formula, symmetry, functional, remark, result
Mg0.4Si0.35Sr0.14Al0.11OxNy glass (N/(N+O) = 0.18), -, ML-r2SCAN with HSE06's shift, a learned potential made the glass; this method failed a lab check, estimated Eg (Tauc) 4.85 eV
Li16SnGe7O24, P1, ML-HSE06, -, ΔEf -2.00 eV atom⁻¹
Sb2TeSe2(010) surface, No. 62, ML-r2SCAN+rVV10, -, IP 5.11 eV
Zn0.625Mg0.375S0.125Se0.875/In0.1875Ga0.8125As0.6875P0.3125 heterojunction on a (001) GaAs substrate, -, ML-HSE06 + SOC, this method failed a lab check, barrier height for electrons going from the first layer to the second layer -0.22 eV
"SnO2-Ga2O3-ZnO-SiO2 glass (23 mol% ZnO, 20.7 mol% SiO2 and 14.9 mol% Ga2O3, balance SnO2)", -, ML-r²SCAN, a learned potential made the glass, dielectric constant κ (static) 11.5
a-SiO2/a-HfO2 (oxide layer: 50% Ac + 50% Sr), -, ML-r²SCAN, a learned potential made the glass; this method failed a lab check; the HfO2 is largely crystalline, threshold voltage shift -0.920 V
CsNF5, C2/m, ML-HSE06, -, estimated energy gap 4.06 eV
InAs0.1875P0.3125Sb0.5/In0.0625Al0.9375As0.5625Sb0.4375 heterojunction on a (001) In0.875Al0.125As substrate, -, ML-HSE06 + SOC, this method failed a lab check, barrier height for holes going from the first layer to the second layer 0.46 eV